Surrogate-model predictions

With estimated r2SCAN+rVV10, we obtain for Pbam Ca2SnO4(010) on I4/mmm Ba2ZnN2(110) an ideal work of separation (W_sep) of 1.48 J/m2.
Calculations on tetragonal CuAu(001)/tetragonal PrOI(001) with estimated r2SCAN+rVV10 (remark: this method failed a lab check: work of separation) yield an ideal work of separation (W_sep) of 0.54 J/m2.
Calculations on tetragonal Pd₄Se(100)/rock-salt CdO(100) with estimated r2SCAN+rVV10 (remark: this method failed a lab check: work of separation) yield an ideal work of separation (W_sep) of 1.61 J/m2.
With estimated r2SCAN+rVV10, we obtain for hexagonal Mo₂GaC(0001)/orthorhombic LaScO₃(100) (remark: this method failed a lab check: work of separation) an ideal work of separation (W_sep) of 2.09 J/m2.
Calculations on cubic Mo₃Si(111)/cubic BaF₂(111) with estimated r2SCAN+rVV10 (remark: this method failed a lab check: work of separation) yield an ideal work of separation (W_sep) of 0.84 J/m2.
With estimated r2SCAN+rVV10, we obtain for Al(111) on NiSi(210) (MnP structure) (remark: this method has passed no lab check, and failed one on pairs that react) a separation work of 2.48 J/m2.
With estimated r2SCAN+rVV10, we obtain for tetragonal YSi₂(001)/C15 MgCu₂(100) an ideal work of separation (W_sep) of 2.63 J/m2.
With estimated r2SCAN+rVV10, we obtain for hexagonal WC(101̄0)/cubic NiMnSb(110) an ideal work of separation (W_sep) of 3.14 J/m2.
With estimated r2SCAN+rVV10, we obtain for Nb-terminated Nb₂AlC(0001) covered by Os(0001) (remark: this method has passed no lab check, and failed one on pairs that react) a separation work of 6.02 J/m2.
Calculations on MoO₂(100) covered by Al(111) with estimated r2SCAN+rVV10 (remark: this method has passed no lab check, and failed one on pairs that react) yield a separation work of 2.01 J/m2.
With estimated r2SCAN+rVV10, we obtain for tetragonal NbPd₃(001)/cubic Si(111) (remark: this method failed a lab check: work of separation) an ideal work of separation (W_sep) of 3.61 J/m2.
Calculations on hexagonal TiB₂(0001)/fcc Cu(111) with estimated r2SCAN+rVV10 yield an ideal work of separation (W_sep) of 4.34 J/m2.
With estimated r2SCAN+rVV10, we obtain for hexagonal Zr₃Al₃C₅(0001)/cubic ScB₁₂(111) an ideal work of separation (W_sep) of 3.25 J/m2.
Calculations on Im-3m Nb(110) on R-3c NdAlO3(11-20) with estimated r2SCAN+rVV10 (remark: this method failed a lab check: work of separation) yield an ideal work of separation (W_sep) of 2.23 J/m2.
Calculations on tetragonal Sn(101)/tetragonal GeO₂(100) with estimated r2SCAN+rVV10 (remark: this method failed a lab check: work of separation) yield an ideal work of separation (W_sep) of 0.47 J/m2.
With estimated r2SCAN+rVV10, we obtain for fcc Au(110)/cubic ZrN(100) an ideal work of separation (W_sep) of 2.18 J/m2.
Calculations on fcc Pd(110)/tetragonal Sn(101) with estimated r2SCAN+rVV10 yield an ideal work of separation (W_sep) of 3.72 J/m2.
With estimated r2SCAN+rVV10, we obtain for P31c Ge3N4(10-10) on Cmc21 BaZnF4(010) an ideal work of separation (W_sep) of 1.02 J/m2.
With estimated r2SCAN+rVV10, we obtain for rutile RuO₂(110)/β-W(100) an ideal work of separation (W_sep) of 4.32 J/m2.
Calculations on rhombohedral Ca₂Pt₃O₈(0001)/rhombohedral SrCN₂(011̄2) with estimated r2SCAN+rVV10 yield an ideal work of separation (W_sep) of 0.95 J/m2.
With estimated r2SCAN+rVV10, we obtain for HfGeO₄(112) covered by Ni(111) (remark: this method failed a lab check: a work of adhesion's change between two substrates) a separation work of 2.01 J/m2.
With estimated r2SCAN+rVV10, we obtain for rhombohedral ZnSnF₆(011̄2)/rhombohedral PrAlO₃(101̄4) an ideal work of separation (W_sep) of 1.38 J/m2.
Calculations on P4/mbm Mo3B2(100) on Fd-3m ZnRh2O4(100) with estimated r2SCAN+rVV10 (remark: this method failed a lab check: work of separation) yield an ideal work of separation (W_sep) of 4.88 J/m2.
With estimated r2SCAN+rVV10, we obtain for cubic Ir(100)/orthorhombic NdGaO₃(110) (remark: this method failed a lab check: work of separation) an ideal work of separation (W_sep) of 1.83 J/m2.